1. Au8In (I4/mmm, tetragonal): ML-DFT-r2SCAN bulk modulus 143 GPa
2. Si–As–Te–S glass (20 at.% Si, 36 at.% As, 11 at.% Te and 33 at.% S): ML-r2SCAN+D3 (remark: a learned potential made the glass) formation energy -0.22 eV/atom